SrLu₂O₄ (strontium lutetium oxide) (Pnma), V_{O} defect | ML-DFT-HSE06 (remark: further charges may be stable) | E(+1/0) - E_VBM 4.1 eV
stack of two Be₂In₂S₅ monolayers | ML-r2SCAN+rVV10 (remark: this method failed a lab check) | work of separation 0.41 J/m^2
YScO₃/K₀.₅Ag₀.₅Ta₀.₇₅Sb₀.₂₅O₃ interface, pseudomorphic on LaAl₀.₇₅Lu₀.₂₅O₃(001) | an ML model of a dielectric-dependent hybrid with spin–orbit coupling (remark: this method failed a lab check) | valence band step from the second layer to the first layer -0.2 eV
Mg₂InGa₄ (001) surface (I4/mmm) | ML-DFT-r2SCAN | surface energy 0.7 J/m^2
MoIn₅Al (P2/m) | ML-DFT-r2SCAN | E_form 0.0 eV per atom
fcc Co(110)/rhombohedral LaAlO₃(112̄0) contact | ML-r2SCAN+rVV10 with HSE06 band edges (remark: this method failed a lab check) | n-SBH 1.6 eV
Pd₂AgBi (101) surface (Pmma) | ML-r2SCAN+rVV10 | surface energy 1.1 J/m^2
Al–As–Se glass (46 at.% Al, 24 at.% As and 30 at.% Se) | ML-r2SCAN+rVV10 (remark: a learned potential made the glass) | mass density 4.0 g/cm3
Rh(111) contact to 1L-ZrSe₂ | ML-r2SCAN+rVV10 | work per unit area to rigidly separate the interface 1.6 J/m^2
LiCuIn₂S₄ (I4̄2m), V_{Li} defect | ML-r2SCAN with HSE06 band edges (remark: further charges may be stable) | E(0/-1) - E_VBM 0.3 eV
VCoSi on top of AlP(110) | ML-DFT-r2SCAN | interfacial energy σ 1.8 J/m^2
Ba₂Cu₃Po₃H₂Ir (P2/c) | ML-r2SCAN+rVV10 | shear modulus of elasticity 22 GPa
Y-Si-Zr-Hf-O-N glass (cation ratio Y:Si:Zr:Hf = 65:19:9:7, N/(N+O) = 0.5) | ML-r2SCAN with HSE06's shift (remark: a learned potential made the glass; this method failed a lab check) | predicted Tauc-plot optical bandgap 3.4 eV
YSc₃Mg₁₂ (I4̄) | ML-DFT-r2SCAN | ωp 3.0 eV
Y₂Mg₂O₇ (Fd3̄m) | ML-r2SCAN+U (remark: without LO-TO splitting) | highest Γ-point phonon frequency 804 1/cm
C₂₀H₂₈N₆O₆S₂ (P1̄) | ML-r2SCAN+rVV10 | mh* 10 mₑ